At the ML-r²SCAN+rVV10 level, Ag in dilute solid solution in rhombohedral gold (Au) (R-3m) shows an impurity solution energy relative to its pure element of -0.1 eV.
According to ML-r²SCAN with HSE06 band edges, YTe on top of Ge (111) (remark: this method failed a lab check) has a Schottky barrier to the conduction band of 0.5 eV.
According to ML-r²SCAN+rVV10, LaGaO3 (010) (orthorhombic perovskite structure) with a Rh (111) overlayer (remark: this method failed a lab check) has a W_sep of 2.2 J m⁻².
According to ML-HSE06, rhombohedral Sr8N3PBr4 (R-3m) has an estimated VBM–CBM gap of 2.5 eV.
At the ML-r2SCAN level, Ca in dilute solid solution in cubic iridium (Ir) (Fm-3m) shows an impurity solution energy relative to its pure element of 0.8 eV.
At the ML-r²SCAN+rVV10 level, melt-quenched amorphous HfTaB (atomic ratio Hf:Ta:B = 34:12:54, mass density 2.796 g cm⁻³) (remark: a learned potential made the glass) shows a Young's modulus of elasticity of 304 GPa.
At the ML-HSE06 level, the (100) surface of Na2S5 (Pnma) (from the bulk band edges) shows an ionisation energy of 5.5 eV.
At the ML-r²SCAN+U+rVV10 level, orthorhombic Si4H6FeO6 (P2_12_12_1) shows a m_e* of 17 m_e.
At the ML-r²SCAN+rVV10 level, amorphous niobium-scandium-boron-nitrogen (54 at.% Nb, 32 at.% Sc, 6 at.% B and 8 at.% N, ρ = 2.681 g/cm³) (remark: a learned potential made the glass) shows a formation energy per atom (E_form) of 0.0 eV atom⁻¹.
According to ML-r2SCAN, a Cr3Ru gate electrode on SiO2 (remark: a learned potential made the glass; this method failed a lab check) has an effective gate work function φ_m,eff of 4.1 eV.
At the ML-r²SCAN with HSE06's shift level, melt-quenched amorphous Si–B–O–N (30.1 at.% Si, 11.1 at.% B, 22.9 at.% O and 35.9 at.% N) (remark: a learned potential made the glass; this method failed a lab check) shows an estimated Tauc-plot optical bandgap of 4.8 eV.
According to ML-r²SCAN+rVV10 with HSE06 band edges, the tetragonal ZrH2 (101)/rhombohedral GeSb2Te4 (0001) interface (remark: this method failed a lab check) has a Schottky barrier to the conduction band of -0.2 eV.